Estimates, from a fitted model

For each compound: ML-estimated cell parameter a [Å]; ML-estimated highest zone-center phonon frequency [THz]
SnNbSb (#216): 5.529 7.19
Ba0.38Co0.62FeO2 (#123): 4.627 19.6
Al4CoMnNiSi (#221): 3.862 13.0
CsCeF4 (Fm-3m): 6.66 11.6
Sm2B5Ni3 (#128): 5.915 22.5
Ni2PdO4 (#227): 9.12 19.2
MnPbO3 (#227): 6.55 18.4
K2Mg6LiFeN6 (Fm-3m): 6.180 20.7
Mn2NF (#141): 3.903 14.6
InLu3O (#221): 4.607 11.1
CoSb2Te4 (#227): 8.64 5.73
InFe3O (#221): 3.858 13.8
CuIn0.97Pd0.03F6 (R-3): 5.142 17.8
LiSiAs2 (#194): 5.472 13.8
Rb1.94H0.48SN0.06Cl6 (#225): 11.06 22.6
CaSeAs (#139): 5.282 8.14